Predictions of a model fitted to DFT for real and hypothetical materials (not first-principles results).

Calculations on ErPt₂In [Fm-3m, no. 225] with ML-r2SCAN yield a CIELAB lightness of 84.4.

Calculations on Mg₈Zr₄AlGe₂Mo [C2/m, no. 12] with ML-r2SCAN yield a CIELAB lightness of 78.2.

Calculations on ZrGaAg₃Sn₂ [C222₁, no. 20] with ML-r2SCAN yield a CIELAB lightness of 82.1.

With ML-r2SCAN, we obtain for Ca₂InSi [P2₁/m, no. 11] a CIELAB lightness of 74.1.

Calculations on LaCeFe5B4 [Fmmm] with ML-r2SCAN yield a CIELAB lightness of 77.0.

With ML-r2SCAN, we obtain for NbFe₉Ga₂ [P4/mmm, no. 123] a CIELAB lightness of 81.8.

With ML-r2SCAN, we obtain for Ba₃Pt₂Ag₄ [C2/m, no. 12] a CIELAB lightness of 71.8.

Calculations on Ba₅SrAg₄ [C2/m, no. 12] with ML-r2SCAN yield a CIELAB lightness of 75.7.

With ML-r2SCAN, we obtain for NbOs₄Cu [F-43m, no. 216] a CIELAB lightness of 84.4.

Calculations on PtRhS4 [C2/m] with ML-r²SCAN+rVV10 yield a CIELAB lightness of 72.4.

Calculations on BiPdS [P2₁3, no. 198] with ML-r2SCAN yield a CIELAB lightness of 74.5.

With ML-r2SCAN, we obtain for YFe2SiB [I4mm] a CIELAB lightness of 74.7.

Calculations on MgSc₅S₆ [C2/m, no. 12] with ML-r2SCAN yield a CIELAB lightness of 78.4.

With ML-r2SCAN, we obtain for Nb₃VGa₂C₂ [P3m1, no. 156] a CIELAB lightness of 75.0.

With ML-r2SCAN, we obtain for Cs₂Ni₂PuS₄ [P4/nbm, no. 125] a CIELAB lightness of 53.2.

Calculations on HfMo₂Pt₁₀W₂ [P4mm, no. 99] with ML-r2SCAN yield a CIELAB lightness of 81.5.

Calculations on Au5Al2Ca [I4/mcm] with ML-r2SCAN yield a CIELAB lightness of 85.9.

Calculations on Y₉Al₅Si₈Ag₄Ir₄ [Pmm2, no. 25] with ML-r2SCAN yield a CIELAB lightness of 74.7.

With ML-r2SCAN, we obtain for BaAlRh [P2₁/c, no. 14] a CIELAB lightness of 74.7.

Calculations on Ta₃SiN [Cmcm, no. 63] with ML-r2SCAN yield a CIELAB lightness of 79.2.

Calculations on Hf₆LiZn [P4/mmm, no. 123] with ML-r2SCAN yield a CIELAB lightness of 81.5.

Calculations on ScTi₂Co₃ [P4/mmm, no. 123] with ML-r2SCAN yield a CIELAB lightness of 76.4.

Calculations on ErSi2 [I41/amd] with ML-r2SCAN yield a CIELAB lightness of 82.8.

With ML-r2SCAN, we obtain for Mn4SnS8 [R-3m] a CIELAB lightness of 64.6.

With ML-r2SCAN, we obtain for Rh₃AgSn₂ [C2/m, no. 12] a CIELAB lightness of 77.3.

Calculations on CoNi3Pt4 [I4/mmm] with ML-r2SCAN yield a CIELAB lightness of 85.9.

Calculations on MnGa₂Si₃ [C2/m, no. 12] with ML-r2SCAN yield a CIELAB lightness of 77.8.

Calculations on Sc5Ag4Zn [P4/mmm] with ML-r2SCAN yield a CIELAB lightness of 69.3.

With ML-r2SCAN, we obtain for SrMg₅In₇ [Imm2, no. 44] a CIELAB lightness of 90.6.

Calculations on Ba₂ZrPt₃Ga₄ [P-4m2, no. 115] with ML-r2SCAN yield a CIELAB lightness of 80.1.

With ML-r2SCAN, we obtain for LaScMgNi [P4mm, no. 99] a CIELAB lightness of 80.2.

Calculations on Mg₆CoGa₂ [Imm2, no. 44] with ML-r2SCAN yield a CIELAB lightness of 87.5.